# Predictions of a model fitted to DFT for possibly hypothetical materials

Compound; Space group; Functional; Predicted band gap [eV]
CaSrN4; C2, no. 5; ML-HSE; 0.0
SrNaSbS3; P21/c, no. 14; ML-HSE; 2.5